Read every value below as a machine-learned estimate of what the stated method would give, not as a calculation or measurement. Some random noise has been added.

The surrogate r²SCAN functional places the work of separation (relaxed separated slabs minus the joined interface, per unit area, with the impurity on its preferred side) for a film of V(110) on K-terminated KMgF3(001) with F at an areal density of 4.2 nm^-2 at the interface (remark: not checked against measurements) at 0.26 J/m2.
Using surrogate HSE06, we find that the binding energy (positive if they attract) (between neutral defects) for a defect pair of substitutional Pt on the Sc site and substitutional Ru on the Sc site in C-type Sc2O3 is 0.02 eV.
We consider Sc on B's site next to vanadium on B's site in h-BN (P63/mmc), for which the surrogate HSE06 pairing energy for neutral defects (energy released on pairing) is 1.4 eV.
Evaluating the best-site segregation energy (interface minus semiconductor interior) for S on a host lattice site sitting between the a-HfO1.22N0.52 film and the SiGe(001) surface (remark: an idealized interface; a learned potential made the glass) with surrogate r²SCAN gives -2.0 eV.
Within surrogate HSE06, the neutral-interstitial binding energy for the Li_i defect attached to a monovacancy with one C substituted in its first shell in silicon-I comes to about 2.30 eV.
Surrogate r²SCAN relaxed interfacial work of separation for In(101) on Ti-terminated Ti5Si3(0001) with S impurities at 2.1e14 cm⁻² trapped beneath the film (remark: not checked against measurements): 1.51 J/m2.
The surrogate HSE06 data give the E_bind (neutral pair from neutral constituents, positive means attraction) for a Sb–Nb defect pair (Sb_S–Nbᵢ) in zincblende zinc monosulfide (No. 216) as about 3.51 eV.
Turning to the Ni(001)/RuO2(100) stack with H at 1/4 monolayer coverage between the layers (remark: not checked against measurements), the surrogate r²SCAN work of separation (relaxed separated slabs minus the joined interface, per unit area, with the impurity on its preferred side) amounts to 2.2 J/m2.
The table lists the surrogate r²SCAN dopant segregation energy (best interface site relative to the semiconductor interior, negative if the interface is preferred) for Nb5Si3 (relaxed from COD 1528784) on Ge(111) with Te at a site normally held by Ge at the interface (remark: an idealized interface) as about -2.72 eV.
The bulk-to-interface segregation energy for As on a host lattice site at the boundary between Si(001) and a film of Pt3Sn (remark: an idealized interface), according to surrogate r²SCAN, is -1.0 eV.
Q: What is the surrogate HSE06 binding energy (positive if they attract) (between neutral defects) for substitutional In paired with W in an interstitial position in diamond-cubic germanium (Fd-3m, #227)? A: 1.37 eV.
For the relaxed work of separation (cost per unit area of detaching the film, with the impurity on the more favourable face) of the In(101)/NiSi(011) junction incorporating C impurities at 1.1e15 cm⁻² (remark: not checked against measurements), surrogate r²SCAN yields 0.8 J/m2.
In this work, the binding energy (positive if they attract) (between neutral defects) for the $\mathrm{S_{Si}}$-$\mathrm{F_{Si}}$ complex in zinc-blende SiGe (ordered mixed crystal) at the surrogate HSE06 level is 1.1 eV.
Surrogate HSE06 puts the pairing energy (neutral defects, energy released on pairing) for Al on In's site next to interstitial Au in bixbyite In2O3 (Ia-3) at 0.30 eV.
For the binding energy (positive if they attract) (between neutral defects) for a W–Mg defect pair (W_Si–Mg_Si) in Si, the surrogate HSE06 value is 1.29 eV.
If surrogate HSE06 is used for the As_Zr-Zn_Zr associate in baddeleyite (zirconia), the resulting pair binding energy (neutral defects, positive if bound) is 4.0 eV.
Checked the surrogate HSE06 binding energy Eb (energy cost of separating the pair) for neutral pair from neutral constituents for H on F's site next to interstitial Ru in CaF2 (Fm-3m) and got 4.40 eV.
Surrogate HSE06 predicts the Eb for neutral defects (positive means attraction) for Ru_Si-Se_Ge in zinc blende Si0.5Ge0.5 (alloy with ordered site occupancy) to be 1.85 eV.
